{"formula": "a-Si–Zr–La–O (18.5 at.% Si, 13.4 at.% Zr, 1.7 at.% La and 66.4 at.% O)", "xc": "ML-r2SCAN+rVV10", "remark": "a learned potential made the glass", "mass density (ρ) [g/cm³]": 3.69}
{"formula": "a-Ge–B–O (29.9 at.% Ge, 4.1 at.% B and 66 at.% O)", "xc": "ML-r2SCAN+rVV10", "remark": "a learned potential made the glass", "mass density (ρ) [g/cm³]": 3.45}